Estimated by a model fitted to DFT

[estimated r²SCAN+rVV10] cubic SrHg(110)/cubic Rb2Se(111) stack (remark: this method failed a lab check: work of separation): work of separation (WoS) = 0.31 J m-2
[estimated r²SCAN+rVV10] cubic V3Sn(100)/cubic PbTe(110) stack (remark: this method failed a lab check: work of separation): work of separation (WoS) = 1.49 J m-2
[estimated r²SCAN+rVV10] monoclinic MoTe2(001)/α-GaF3(11-20) stack (remark: this method failed a lab check: work of separation): work of separation (WoS) = 0.25 J m-2
[estimated r²SCAN+rVV10] B2 NdHg(110)/tetragonal Mo2B(001) stack: work of separation (WoS) = 2.98 J m-2